We used a machine-learned model to estimate what the named method would give for every value below; these are not calculations or measurements. Some random noise has been added.

Result for a substitutional Bi dopant neighboring a substitutional Mo dopant in Ge, surrogate HSE06 hybrid DFT level, pair binding energy for neutral defects (isolated defects minus complex): about 1.2 eV.
Result for Cr on Si's site next to interstitial Fe in zinc-blende SiGe (F-43m, an ordered alloy), surrogate HSE06 hybrid DFT level, E_bind (neutral defects, energy released on pairing): 2.44 eV.
Checked the surrogate HSE06 hybrid DFT complex binding energy (> 0 is attractive) for neutral pair from neutral constituents for a pair made of a platinum substitutional on germanium and an aluminum substitutional on silicon in zinc-blende Si0.5Ge0.5 (ordered alloy) and got about 0.5 eV.
In this work, the binding energy (neutral defects, positive = bound) for a Cu–P defect pair (Cu_{Si}–P_{Si}) in zinc-blende Si₀.₅Ge₀.₅ (ordered alloy structure) at the surrogate HSE06 hybrid DFT level is 1.00 eV.
Turning to Ba on Ge's site next to Mn on Si's site in zinc-blende SiGe (F-43m, an ordered alloy), the surrogate HSE06 hybrid DFT Eb (neutral pair from neutral constituents, positive means attraction) amounts to 2.2 eV.
Within the surrogate HSE06 hybrid DFT approximation, the E$_{bind}$ for neutral defects (> 0 is attractive) for substitutional nitrogen on the silicon site complexed with substitutional vanadium on the germanium site in zinc-blende SiGe (an ordered alloy) takes the value 2.1 eV.
For the binding energy E$_{b}$ (neutral pair from neutral constituents, energy released on pairing) of a pair made of Ag on a lattice site and an interstitial F atom in diamond-cubic Ge (Fd$\bar{3}$m, cubic), surrogate HSE06 hybrid DFT yields 1.0 eV.
